Predictions of a model fitted to DFT for possibly hypothetical materials (not simulated directly):

Compound  Method  d_min (film–substrate) [Å]
CuS(0001)/Cu(111), coincidence cell 2  ML-r²SCAN+rVV10  2.3
Ag(111)/TiN(100)  ML-r²SCAN+rVV10  2.5
TiN(100)/Hf2N2S(0001)  ML-r²SCAN+rVV10  2.1
Ca4P2O(001)/PaCl5(110)  ML-r²SCAN+rVV10  2.7
La2O2Te(101)/MgPdF6(0001)  ML-r²SCAN+rVV10  2.3
BiOCl(001)/Rh2S3(100)  ML-r²SCAN+rVV10  2.7
Pd(111)/SiC(110) (F-43m)  ML-r²SCAN+rVV10  2.1
Fd-3m YPt2(100) on F-43m VRuAs(110)  ML-r²SCAN+rVV10  2.5